Surrogate-model predictions

| Crystal | Theory | Remark | Work of interfacial separation [J/m2] |
|---|---|---|---|
| hexagonal ZrB<sub>2</sub>(10-11)/orthorhombic GeS(100) | estimated r2SCAN+rVV10 | this method failed a lab check: work of separation | 1.71 |